# Properties predicted by machine learning for known or invented materials (not simulated directly)

With ML-DFT (r2SCAN), we obtain for orthorhombic Nb₆GaSn [Cmmm, No. 65] a G-modulus of 56 GPa.
Calculations on monoclinic Lu₂Si₂O₇(110) on a hexagonal ZnO(10-10) substrate with ML-r2SCAN+rVV10 with HSE06 band edges yield an E_v(Lu₂Si₂O₇) - E_v(ZnO) of -1.1 eV.